Ca2SnN (Cmcm), (100) surface / ML-DFT-r2SCAN / work function 2.92 eV
ZrRuIr2 (P4/mmm), (111) surface / ML-DFT-r2SCAN / work function 4.55 eV
Lu4GeBi2 (I4/mcm), (110) surface / ML-DFT-r2SCAN / work function 4.01 eV
La2Pt2Cu (Immm), (103) face / ML-DFT-r2SCAN / work function 2.91 eV
La7Mg19Pt21Rh3 (C2/m), (13-2) face / ML-DFT-r2SCAN / work function 3.70 eV
VMo2Al (P42/mmc), (102) face / ML-DFT-r2SCAN / work function 4.25 eV
Th5Sc3 (Cmmm), (111) face / ML-DFT-r2SCAN / work function 3.48 eV
Ti2WGa (Fm-3m), (331) face / ML-DFT-r2SCAN / work function 4.23 eV